# Approximate values from a learned model for possibly hypothetical materials

With ML-r2SCAN and PBEsol+U, we obtain for BaAg$_2$SiO$_4$ (I$\bar{4}$2m, tetragonal) a maximum energy harvesting figure of merit of 1.00 GPa.
Calculations on AgCaPO4 (I-4) with ML-DFT-r2SCAN yield a maximum energy harvesting figure of merit of 3.89 GPa.
With ML-r2SCAN+rVV10 and r2SCAN, we obtain for ordered CaTe$_{0.5}$Se$_{0.5}$ (P1, triclinic) a maximum energy harvesting figure of merit of 0.25 GPa.
Calculations on BaRaLa$_4$Te$_2$O$_{14}$ (C2, monoclinic) with ML-DFT-r2SCAN yield a maximum energy harvesting figure of merit of 1.30 GPa.
With ML-r2SCAN+rVV10 and r2SCAN, we obtain for Be3TeO2 (Fdd2) a maximum energy harvesting figure of merit of 1.65 GPa.
With ML-r2SCAN+rVV10 and r2SCAN, we obtain for Cu₂MgSiTe₂Se₂ (Fmm2, #42) a maximum energy harvesting figure of merit of 0.22 GPa.
With ML-r2SCAN+rVV10 and r2SCAN, we obtain for Hg$_2$BiAlS$_5$ (P$\bar{4}$2$_1$c, tetragonal) a maximum energy harvesting figure of merit of 3.28 GPa.
Calculations on Fe$_2$ZnPdO$_6$ (R3, rhombohedral) with ML-DFT-r2SCAN yield a maximum energy harvesting figure of merit of 3.11 GPa.